Estimated by a model fitted to DFT

Q: What does estimated r2SCAN+rVV10 give for I4/mmm VNi₃(001) deposited on P6/mmm HfB₂(101̄1)?
A: The work per unit area to separate the interface into two free surfaces is 4.85 J m⁻².

Q: What does estimated r2SCAN+rVV10 give for Fm3̄m BaO(100) deposited on F4̄3m CdS(100)?
A: The work per unit area to separate the interface into two free surfaces is 0.78 J m⁻².

Task: estimate the estimated r2SCAN+rVV10 result for I4/mmm MoSi₂(110) deposited on P6/mmm YCu₅(0001).
Answer: work per unit area to separate the interface into two free surfaces 3.55 J m⁻²

Task: estimate the estimated r2SCAN+rVV10 result for Pm-3m FeNi3(111) on Pmmn Cu3Al(001).
Answer: work per unit area to separate the interface into two free surfaces 4.04 J m⁻²